| Crystal | Method | Remark | Interface separation energy [J/m2] |
|---|---|---|---|
| SrBi2Ta2O9(110) (Cmc2_1) grown on WC(10-10) (P-6m2), lattice match 2 | ML-r2SCAN+rVV10 | this method failed a lab check | 1.26 |